ML estimates for materials that may not exist:

When V3Pd in contact with AlN(0001) is calculated with ML-r2SCAN, the interface energy is 2.26 J/m².
We ran ML-r2SCAN on ScPd2Ga in contact with CdS(10-10) and found that its interface energy is -0.47 J/m².
We ran ML-r2SCAN on LaRh2 in contact with 3C-SiC(001) and found that its interface energy is 1.09 J/m².
When Pt2Ga3 in contact with Ge(111) is calculated with ML-r2SCAN, the interface energy is 0.60 J/m².
When ErH2 in contact with Si(111) is calculated with ML-r2SCAN, the interface energy is 0.48 J/m².
When YGa2 in contact with β-Ga2O3(010) is calculated with ML-r2SCAN, the interface energy is -0.07 J/m².
We ran ML-r2SCAN on PdZn in contact with In2AsP(001) and found that its interface energy is 0.85 J/m².
When HfIr3 in contact with O-terminated diamond(110) is calculated with ML-r2SCAN, the interface energy is 0.44 J/m².
We ran ML-r2SCAN on PdSb2 in contact with CdS(0001) and found that its interface energy is 0.78 J/m².
We ran ML-r2SCAN on PdAs2 in contact with β-Ga2O3(-201) and found that its interface energy is 1.63 J/m².
We ran ML-r2SCAN on Ti3Ir on diamond(111) and found that its interface energy is 2.43 J/m².
We ran ML-r2SCAN on PdCu3 in contact with InGaP2(001) and found that its interface energy is 0.52 J/m².
We ran ML-r2SCAN on TiSi on InP(001) and found that its interface energy is 0.53 J/m².
When WB in contact with GaN(000-1) is calculated with ML-r2SCAN, the interface energy is 2.08 J/m².
We ran ML-r2SCAN on TiIr in contact with AlN(0001) and found that its interface energy is 1.94 J/m².
We ran ML-r2SCAN on Lu3Si5 in contact with Cd2SeTe(110) and found that its interface energy is -0.21 J/m².
When CaSi2 in contact with InGaP2(001) is calculated with ML-r2SCAN, the interface energy is -0.52 J/m².
When Ni2P in contact with O-terminated diamond(110) is calculated with ML-r2SCAN, the interface energy is 0.68 J/m².
We ran ML-r2SCAN on Y2Au in contact with 4H-SiC(0001) and found that its interface energy is 1.27 J/m².
When Y2In on CdZnTe2(110) is calculated with ML-r2SCAN, the interface energy is -1.09 J/m².
We ran ML-r2SCAN on Sc in contact with In2AsP(001) and found that its interface energy is -3.08 J/m².
We ran ML-r2SCAN on Sc3RuC4 on GaN(000-1) and found that its interface energy is 0.17 J/m².
We ran ML-r2SCAN on TiAl in contact with β-Ga2O3(100) and found that its interface energy is -2.93 J/m².
When Pd2Ga in contact with AlGaSb2(001) is calculated with ML-r2SCAN, the interface energy is 0.40 J/m².